# A fitted model's guesses for materials that may not exist (not calculations)

compound, space group, case, method, remark, result
Sr2Be10Zn3N10, R-3, -, ML-r2SCAN, -, clamped-ion permittivity ε_∞ computed with the r2SCAN functional 5.0
Ag2ZnAsO4(112) slab, P1, -, ML-r2SCAN, -, surface energy σ 0.5 J/m2
NaMg6U3N10, I4/mmm, "neutral missing N atom, under nitrogen-rich conditions", ML-r2SCAN, -, E_form 2.6 eV
PdGa2SiS6, P42/m, -, ML-HSE06+D3, -, predicted band-gap energy 2.4 eV
NbPtRh, Cmcm, -, ML-r2SCAN, -, predicted band-gap energy 0.0 eV
Ti8H24Ge4MnN2S10, I-4, -, ML-r2SCAN+rVV10, -, compression modulus 40 GPa
Ag(100) (Fm-3m) on an InSb(111)A (F-43m) substrate, -, -, ML-r2SCAN+rVV10 with HSE06 band edges, this method failed a lab check, n-type Schottky barrier 0.0 eV
SrNdCu4, C2/m, -, ML-PBEsol, -, resistivity ρ at 300 K 24 uOhm cm
glassy Sn0.68Ca0.22B0.1O0.55N0.79, -, -, ML-r2SCAN with HSE06's shift, a learned potential made the glass; this method failed a lab check, predicted Tauc gap energy E_T 2.0 eV
SiIr2Be3, P6/mmm, -, ML-r2SCAN, -, predicted band-gap energy 0.0 eV
RbK2Zn2F7, I4/mmm, -, ML-r2SCAN, -, hole effective mass m_p* 2.3 m_0
Ge4Te3O, P-1, "one oxygen and one tellurium atom with their lattice sites swapped, charge: 0", ML-r2SCAN+rVV10, -, formation energy of a close antisite pair 1.6 eV
V6Mn5Ga, Immm, -, ML-r2SCAN, -, predicted band-gap energy 0.0 eV
Zn2TeS, Cm, Li substituting for Zn, ML-HSE06, further charges may be stable, (0/-) defect level above the top of the valence band 0.0 eV
monolayer h-BN on VS2, -, -, ML-r2SCAN+rVV10, -, work of separation without relaxation 0.3 J/m2
CaN3, P21/c, (110) surface, ML-r2SCAN+rVV10, -, surface energy σ 0.7 J/m2